Estimates for ideal, clean interfaces

Within ML-r2SCAN+rVV10, Pm-3m TbHg(110) on Fd-3m NdPt2(100) is found to have a work of separation of 2.9 J/m². Fd-3m HfMo2(111) on P2/c InTaO4(010) was studied in ML-r2SCAN+rVV10 (remark: this method failed a lab check: work of separation), where its work of separation equals 3 J/m². P63/mmc CuS(0001) on Pnma NiSi(011) was studied in ML-r2SCAN+rVV10, where its work of separation equals 1.8 J/m². Within ML-r2SCAN+rVV10, a tetragonal Ta5Si3(101)/orthorhombic Cu2SnTe3(121) stack is found to have a work of separation of 2.6 J/m². a 3C-Ag(111)/tetragonal Sn(100) stack was studied in ML-r2SCAN+rVV10, where its work of separation equals 1.5 J/m². a rutile-type RuO2(100)/rhombohedral perovskite PrAlO3(11-20) stack was studied in ML-r2SCAN+rVV10 (remark: this method failed a lab check: work of separation), where its work of separation equals 2.8 J/m². Within ML-r2SCAN+rVV10, an orthorhombic Fe3Al2Si4(001)/CsCl-type TiRe(110) stack is found to have a work of separation of 4.7 J/m². a cubic FeNi3(100)/monoclinic Pb2O3(10-2) stack was studied in ML-r2SCAN+rVV10 (remark: this method failed a lab check: work of separation), where its work of separation equals 2.3 J/m².